Machine-learning estimates, not calculations

Calculations on V₃Ge (100)/MgO (100) with surrogate r2SCAN+rVV10 (remark: this method failed a lab check: work of separation) yield a work of separation (WoS) of 1.19 J/m^2.

With surrogate r2SCAN+rVV10, we obtain for I-42m Cu2CdGeTe4(001) on Pa-3 ZnSe2(100) a work of separation (WoS) of 0.5 J/m^2.

Calculations on P42/mnm RuO2(101) on I41md NbAs(001) with surrogate r2SCAN+rVV10 yield a work of separation (WoS) of 4.27 J/m^2.

Calculations on P63/mmc Hf(10-11) on Fm-3m PtIn2(110) with surrogate r2SCAN+rVV10 yield a work of separation (WoS) of 2.99 J/m^2.

With surrogate r2SCAN+rVV10, we obtain for P63mc CdBr2(0001) [4H polytype] on Pnma SrY2O4(100) a work of separation (WoS) of 0.31 J/m^2.

With surrogate r2SCAN+rVV10, we obtain for PaAs (100)/Ba₂CaWO₆ (110) (remark: this method failed a lab check: work of separation) a work of separation (WoS) of 2.2 J/m^2.

Calculations on La₄Ti₃O₁₂ (0001)/MgB₉N (0001) with surrogate r2SCAN+rVV10 yield a work of separation (WoS) of 1.26 J/m^2.

Calculations on F-43m AlP(111)A on C2/c PrNbO4(22-1) with surrogate r2SCAN+rVV10 yield a work of separation (WoS) of 1.47 J/m^2.

Calculations on RuSb₂ (010)/PbTe (110) with surrogate r2SCAN+rVV10 yield a work of separation (WoS) of 0.73 J/m^2.

Calculations on SrIn₂O₄ (100)/RbLuO₂ (0001) with surrogate r2SCAN+rVV10 yield a work of separation (WoS) of 1.19 J/m^2.

With surrogate r2SCAN+rVV10, we obtain for I41/amd Sn(110) on P4/mmm NbRu(101) a work of separation (WoS) of 2.76 J/m^2.

With surrogate r2SCAN+rVV10, we obtain for P (010)/InSb (110) a work of separation (WoS) of 0.23 J/m^2.